ML estimates for real and hypothetical materials

According to ML-HSE06, amorphous Ge59Ta30Y11 oxide (remark: a learned potential made the glass) has an estimated gap with tail states of 4.8 eV.
According to ML-HSE06, BO6PdTa (P-1, No. 2) has an electronic permittivity of 6.1.
At the ML-r2SCAN level, amorphous Hf59La21Zr14Nb6 oxide (remark: a learned potential made the glass) shows a static dielectric constant of 22.
At the ML-r2SCAN with HSE06 band edges level, TiH2 on Si(110), with segregated Pd (remark: this method failed a lab check) shows an electron barrier of 0.5 eV.
According to ML-r2SCAN, ScZr2 (Pm-3m, No. 221) has a shear modulus of 36 GPa.
According to ML-r2SCAN+rVV10 with HSE06 band edges, Pm-3m FeNi3(111) on P63mc ZnO(11-20) (remark: this method failed a lab check) has an electron barrier of 0.2 eV.
According to an ML model of a learned potential, amorphous As40Sb12Se48 has a density of 4.5 g/cm³.
According to ML-r2SCAN+rVV10, bilayer Al2Si4O11 (remark: this method failed a lab check) has a work of separation of 0.24 J/m².
At the ML-r2SCAN level, Ag4LaSr (Immm, No. 71) shows a formation energy of -0.3 eV per atom.
At the ML-r2SCAN+rVV10 level, Rb7CaH9 (Cmcm) shows a hole mass of 2.2 m_e.
At the ML-r2SCAN+rVV10 level, amorphous Ti74H19O7 (density 2.123 g/cm³) (remark: a learned potential made the glass) shows a Young's modulus of 110 GPa.
At the ML-r2SCAN+rVV10 level, Ge3O16Sn2Zr3 (C2, No. 5) shows an estimated band gap of 3.8 eV.